- orthorhombic CsCeSiP4Se7 (space group P2_12_12_1): ML-r2SCAN+rVV10 predicted band gap 1.08 eV
- cubic K2Se(110)/cubic Si(100) interface, fit 3: ML-r2SCAN+rVV10 with HSE06 band edges valence-band edge of K2Se above that of Si -1.83 eV
- monolayer ZrNCl on Re(0001): ML-r2SCAN+rVV10 unrelaxed interfacial cleavage energy 0.45 J/m2
- orthorhombic InPO4 (space group Cmcm), aluminum atom occupying an indium lattice site, under the most favorable growth conditions for the defect: ML-r2SCAN with HSE06 band edges (remark: further charges may be stable) ΔH_f (E_F = E_VBM + E_g/2) 0.57 eV
- Fe-Ni-B-Ta metallic glass (20 at.% Ni, 13 at.% B and 6 at.% Ta, balance Fe): ML-DFT-r2SCAN (remark: a learned potential made the glass) density ρ 8.63 g/cm³
- GaN(10-10) contacted by Zr2Ga: ML-r2SCAN with HSE06 band edges (remark: this method failed a lab check) n-type Schottky barrier 0.73 eV
- trigonal Ca4Ta2O9 (space group P-3c1): ML-r2SCAN+rVV10, without spin-orbit coupling, over all directions conduction-band effective mass 2.55 mₑ
- hexagonal ZrB2 (space group P6/mmm), (B_Zr + Zr_B) defect complex, charge: 0: ML-DFT-r2SCAN defect formation energy E_form of a closely spaced antisite pair 13.83 eV
- orthorhombic HfRhP (space group Pnma): ML-DFT-r2SCAN Drude plasma energy ħΩ_p 1.00 eV
- SrCa2MgTe4 (space group R-3m), neutral Te vacancy, Te-rich: ML-DFT-r2SCAN defect formation energy 4.27 eV
- IrFe on an a-HfO2 substrate: ML-DFT-r2SCAN (remark: a learned potential made the glass) work of separation with slabs frozen at the interface geometry 2.22 J/m2
- orthorhombic SnZn2Ga (space group Pnma): ML-DFT-r2SCAN formation energy 0.07 eV/atom
- Y4Ta2ZnFeC4 (space group P2/m), (101) surface: ML-DFT (LDA) E_vac − E_F 3.36 eV
- β-Ga1.75Al0.25O3/β-Ga2O3 on a (001) β-Al0.75In0.25GaO3 substrate: an ML model of a dielectric-dependent hybrid + spin-orbit coupling (remark: this method failed a lab check) valence-band edge of β-Al0.25Ga1.75O3 above that of β-Ga2O3 0.00 eV
- CdZnTe2(001) contacted by Ni2B: ML-r2SCAN with HSE06 band edges (remark: this method failed a lab check) n-type Schottky barrier 0.83 eV
- monoclinic GaAl2Sb3Te12 (space group C2): ML-r2SCAN, quasi-harmonic to first order direction-averaged linear expansion coefficient α_L(300 K) computed with the r2SCAN functional 14.9 10⁻⁶/K